Surrogate-model predictions

Within ML-hybrid DFT (HSE06), Ga on Mg's site next to Sn on Mg's site in MgO (space group Fm-3m) is found to have a pair binding energy (positive means attraction) for (Ga_Mg-Sn_Mg)^••• formed from Ga_Mg^• + Sn_Mg^•• of -0.73 eV.